ML estimates for known or invented materials.

We ran ML-DFT (r2SCAN) on Y-doped Ir at 550 K and found that its GB segregation free energy is -1.48 eV.
We ran ML-r2SCAN+rVV10 on the ML WSi₂N₄/platinum(111) interface and found that its Wad (unrelaxed) is 0.56 J/m².